Neural-network predictions for real and hypothetical materials (not simulated directly)

Calculations on the YGaO3/NaSbO3 heterojunction, strained to Ca0.5Pb0.5SnO3 (001) with an ML model of a dielectric-dependent hybrid with spin–orbit coupling (remark: this method failed a lab check) yield a VBO (first layer relative to the second layer) of 0.52 eV.
With an ML model of a dielectric-dependent hybrid with spin–orbit coupling, we obtain for the β-Al0.25In0.5Ga1.25O3/β-Al1.25In0.25Ga0.5O3 heterojunction, strained to β-Al0.75In0.25GaO3 (001) (remark: this method failed a lab check) a VBO (first layer relative to the second layer) of 0.42 eV.